Machine-learning estimates, not calculations

compound, method, remark, work of separation [J/m²]
hexagonal aluminum nitride (11-20) on a monoclinic indium tantalate (010) substrate, ML-r2SCAN+rVV10, -, 2.9
orthorhombic scandium digermanide (010) on a rhombohedral Ba3Nb2O8 (01-12) substrate, ML-r2SCAN+rVV10, this method failed a lab check: work of separation, 1.1